Rough figures, taken from calculations and perturbed at random.

For V-terminated 211 MAX-structured vanadium aluminum carbide (0001) covered by magnesium(0001), approximate r²SCAN+rVV10 gives the work of separation as 2.57 J m-2.
Property: work of separation; system: antimony telluride (0001) [R3̄m]/silicon(111) [Fd3̄m]; approximate r²SCAN+rVV10 value: about 1.53 J m-2.
The approximate r²SCAN+rVV10 number for the work of separation of tantalum monoboride (111) [Cmcm]/PtCoO₂(0001) [R3̄m] is about 6.29 J m-2.
The work of separation obtained with approximate r²SCAN+rVV10 for hafnium oxide (101) (tetragonal zirconia type) covered by rhenium(0001) (remark: this method failed a lab check: a work of adhesion's change between two substrates) is about 1.8 J m-2.
Modelling Hf₂Ge(112) [I4/mcm]/platinum(111) [Fm3̄m] with approximate r²SCAN+rVV10, one finds that the work of separation is 5.64 J m-2.
For indium nitride (112̄0) [P6₃mc]/xenon(110) [Fm3̄m], the approximate r²SCAN+rVV10 work of separation is about 0.14 J m-2.
For niobium triselenide (101̄) [P2₁/m]/samarium oxysulfide (0001) [P3̄m1] (remark: this method failed a lab check: work of separation), the work of separation at the approximate r²SCAN+rVV10 level of theory is 0.4 J m-2.
For praseodymium hexaboride (111) [Pm3̄m]/indium nitride (101̄0) [P6₃mc] (remark: this method failed a lab check: work of separation), the work of separation at the approximate r²SCAN+rVV10 level of theory is 1.47 J m-2.
As for P31c Si3N4(10-10) on P63mc AlN(11-20), the work of separation with approximate r²SCAN+rVV10 comes out at 2.3 J m-2.
In the case of aluminum antimonide (110) [F4̄3m]/beryllium selenide (110) [F4̄3m], the work of separation from approximate r²SCAN+rVV10 is 0.67 J m-2.
Evaluating the work of separation for I41md NbP(101) on P-3m1 La2O2Se(01-11) (remark: this method failed a lab check: work of separation) with approximate r²SCAN+rVV10 gives 1.10 J m-2.
The approximate r²SCAN+rVV10 work of separation for V₂B₃(010) [Cmcm]/magnesium fluoride (100) [P4₂/mnm] (remark: this method failed a lab check: work of separation) is about 1.3 J m-2.
Using approximate r²SCAN+rVV10, we find that the work of separation for strontium yttrium oxide (001) [Pnma]/AlInAs₂(112) [P4̄m2] [zincblende (110)] is about 1.04 J m-2.
Going by approximate r²SCAN+rVV10, the work of separation for BaO-terminated cubic perovskite-structured barium zirconate (001) covered by antimony(0001) (remark: this method failed a lab check: a work of adhesion's change between two substrates) should be 0.45 J m-2.
The approximate r²SCAN+rVV10 result for the work of separation of AlInN₂(100) [Pmc2₁] [wurtzite (11-20)]/Ca₄P₂O(110) [I4/mmm] is about 1.6 J m-2.
In approximate r²SCAN+rVV10, the work of separation associated with Pnma BiCuS2(100) on P3121 Te(10-10) is about 0.10 J m-2.
With approximate r²SCAN+rVV10, the work of separation for Sb₂Te(0001) [P3̄m1]/NdZn(110) [Pm3̄m] is about 1.99 J m-2.
